ML-r²SCAN predicts that Co$_{0.43}$Fe$_{0.29}$B$_{0.28}$ metallic glass (remark: a learned potential made the glass) has a mass density of 7.74 g/cm³.
ML-RPBE predicts that a (101) slab of Yb-Ga compound YbGa$_4$ [#139] has a *CH$_3$ adsorption energy ΔE from RPBE of 0.65 eV.
ML-r²SCAN predicts that a (100) slab of SmCrIn$_3$Ni$_9$Ag$_2$ [#225] has a surface formation energy of 1.50 J/m^2.
ML-r²SCAN gives the Hf-Sc-Ta-Zn compound Hf$_3$Sc$_5$Ta$_{18}$Zn$_{10}$ [#123] a room-temperature resistivity of 83 μΩ cm.
ML-r²SCAN+rVV10 gives a-Si$_{0.57}$Y$_{0.2}$Ti$_{0.12}$Al$_{0.11}$O$_{1.845}$ (remark: a learned potential made the glass) a mass density of 3.16 g/cm³.
ML-r²SCAN+rVV10 gives a-Si$_{0.09}$Sb$_{0.31}$Te$_{0.26}$Se$_{0.34}$ (remark: a learned potential made the glass) a mass density of 5.03 g/cm³.
ML-r²SCAN gives amorphous W45Ti39Ni16 (remark: a learned potential made the glass) a formation energy per atom of 0.12 eV atom⁻¹.
ML-r²SCAN+rVV10 predicts that Au(111) on CuAlO2(01−12) (delafossite structure) (remark: this method failed a lab check) has a reversible work per unit area to separate the interface into two free surfaces of 0.90 J/m^2.
ML-r²SCAN+rVV10 gives monolayer BiOBr on Tl(10-10) an unrelaxed work of adhesion of 0.31 J/m^2.
ML-r²SCANh gives strontium zirconium oxide (SrZr$_2$O$_5$) [#62] (remark: without LO-TO splitting) an ω$_{max}$(Γ) of 802 cm⁻¹.
ML-r²SCAN+rVV10 gives the HfN (100)/monolayer MoTe$_2$ junction an unrelaxed work of adhesion of 1.43 J/m^2.
ML-HSE predicts that C6H6NO6P [P21] has a predicted energy gap of 4.23 eV.
ML-r²SCAN+D3 gives amorphous Si20Ge17As11Te52 (remark: a learned potential made the glass) a predicted energy gap excluding band tails of 1.14 eV.
ML-r²SCAN predicts that the Co-Rh-Pt compound Co$_{12}$Rh$_3$Pt [#160] has a bulk modulus of 220 GPa.
ML-r²SCAN+U gives lanthanum magnesium oxide (La$_2$MgO$_4$) [#64] (remark: without LO-TO splitting) an ω$_{max}$(Γ) of 700 cm⁻¹.
ML-r²SCAN+rVV10 gives Zr3Nb2Te8As3 [P4/nmm] a bulk modulus of 64 GPa.
ML-r²SCAN gives PdGa3Al [R3m] a G-modulus of 27.1 GPa.
ML-r²SCAN predicts that the (100) surface of UNbC2 [C2/m] has a surface formation energy of 2.09 J/m^2.
ML-r²SCAN predicts that amorphous Al96Zr4 oxide (remark: a learned potential made the glass) has a static relative permittivity ε$_r$ of 9.1.
ML-r²SCAN gives the V-Ag-Ga compound VAgGa$_2$ [#119] a predicted energy gap of 0.00 eV.
ML-r²SCAN gives cesium thallium oxide (CsTlO$_2$) [#122] a G-modulus of 12.7 GPa.
ML-r²SCAN predicts that TaPdPt6 [P4/mmm] has a G-modulus of 93 GPa.
ML-HSE gives a-As$_{0.24}$Te$_{0.42}$Se$_{0.34}$ (remark: a learned potential made the glass) a predicted energy gap excluding band tails of 1.55 eV.
ML-r²SCAN+rVV10 with HSE06 band edges gives Cu(001) on YOF(0001) (rhombohedral oxyfluoride structure) an electron injection barrier of 3.02 eV.